# Output of a DFT surrogate

[ML-r²SCAN] RuPbBa3O6 (R-3c): average electron effective mass = 8.6 m₀
[ML-r²SCAN] BiRh4Ca2B4 (Fmmm): ΔEf = -0.59 eV per atom
[ML-r2SCAN+rVV10 with HSE06 band edges] K(110)/La-terminated La2SiO5(010): Schottky barrier Φn = 1.26 eV
[ML-r2SCAN+rVV10] BiTlI4 (C2/c): mh* = 1.47 m₀
[ML-r2SCANh] La2Ba2Si4O13 (P-1): ΔEf = -3.40 eV per atom
[ML-r2SCAN+rVV10] HgMg4Te5 (I-4), (210) face: ionization potential = 5.88 eV
[ML-HSE06+SOC] Ga0.5625In0.4375As/GaSb0.5As0.5 heterojunction, (001) orientation, at the in-plane lattice constant of GaAs0.25Sb0.75 (remark: this method failed a lab check): electron barrier from the first layer into the second layer = 0.40 eV
[an ML model of a dielectric-dependent hybrid+SOC] CaZrO3/Sr0.5Ba0.5HfO3 heterojunction, (001) orientation, at the in-plane lattice constant of Ba0.5Pb0.5ZrO3 (remark: this method failed a lab check): hole barrier from the first layer into the second layer = 0.06 eV